Learned estimates of DFT results for real and hypothetical materials (not first-principles results).

When Ga9Ru2Ba (P6/mmm) is calculated with ML-HSE, the estimated band-gap energy is 0.00 eV.
When Ba2TeS (P-4m2) is calculated with ML-HSE, the estimated band-gap energy is 2.46 eV.
When U2ScRa3Ge3B6C3 (Pm) is calculated with ML-HSE, the estimated band-gap energy is 0.00 eV.
When AlB2N (R3m) is calculated with ML-HSE, the estimated band-gap energy is 0.34 eV.
When KNaHgSe2 (I-4m2) is calculated with ML-HSE, the estimated band-gap energy is 1.17 eV.
When La5Sc35Te32P8 (P42/mnm) is calculated with ML-HSE06 with spin-orbit coupling, the estimated band-gap energy is 0.00 eV.
When Be2MgSrH8 (P4/nnc) is calculated with ML-HSE, the estimated band-gap energy is 4.89 eV.
We ran ML-GW (G0W0@r2SCAN) on RuAcNaH6 (P3m1) and found that its estimated band-gap energy is 3.50 eV.
We ran ML-HSE on MgZnScAlS5 (P3m1) and found that its estimated band-gap energy is 2.10 eV.
We ran ML-HSE on Fe3(AsO4)2(OH)2 (P1) and found that its estimated band-gap energy is 2.44 eV.
When WNb4Ta3Lu12O34 (P1) is calculated with ML-HSE, the estimated band-gap energy is 1.28 eV.
We ran ML-HSE on CaK2P2O6 (P63mc) and found that its estimated band-gap energy is 6.18 eV.
When YPbCsI6 (P312) is calculated with ML-HSE, the estimated band-gap energy is 4.06 eV.
We ran ML-HSE06 with spin-orbit coupling on Ir6LaGe4 (P-6m2) and found that its estimated band-gap energy is 0.00 eV.
We ran ML-HSE on C10H8Cu2P8 (P2) and found that its estimated band-gap energy is 2.51 eV.
We ran ML-HSE on AlSbS2O2 (P-1) and found that its estimated band-gap energy is 2.35 eV.
When LiCuSe2O3·H2O (Pc) is calculated with ML-HSE, the estimated band-gap energy is 2.72 eV.
When C16H2La2F10N4 (P-1) is calculated with ML-HSE, the estimated band-gap energy is 3.04 eV.
When FeK3Rb2Sb2 (R-3m) is calculated with ML-HSE, the estimated band-gap energy is 1.47 eV.
When Mn5AgS8 (F-43m) is calculated with ML-HSE, the estimated band-gap energy is 0.00 eV.
We ran ML-HSE on RhAc17Sc6O36 (P1) and found that its estimated band-gap energy is 3.64 eV.
When Ca5K11O12 (Cm) is calculated with ML-HSE, the estimated band-gap energy is 1.66 eV.
When CaInBr3 (Pnma) is calculated with ML-HSE, the estimated band-gap energy is 3.61 eV.
We ran ML-HSE on MgGe3O7 (P-1) and found that its estimated band-gap energy is 4.35 eV.
We ran ML-HSE on Cs2AgRhBr6 (R-3) and found that its estimated band-gap energy is 1.97 eV.
We ran ML-HSE on HfTiAs2Se2 (Imm2) and found that its estimated band-gap energy is 0.00 eV.
We ran ML-HSE on BiTl2P2S7 (C2/c) and found that its estimated band-gap energy is 2.74 eV.
We ran ML-HSE on C6F11AlI2O (P-1) and found that its estimated band-gap energy is 4.15 eV.
When La2O3 (P63/m) is calculated with ML-GW (G0W0@r2SCAN), the estimated band-gap energy is 5.45 eV.
We ran ML-HSE on NaCaF3 (R3c) and found that its estimated band-gap energy is 8.80 eV.
We ran ML-HSE on HfRaN2 (Cmce) and found that its estimated band-gap energy is 2.52 eV.
When Li2Mg30Zn8O39 (Cmmm) is calculated with ML-evGW0, the estimated band-gap energy is 6.14 eV.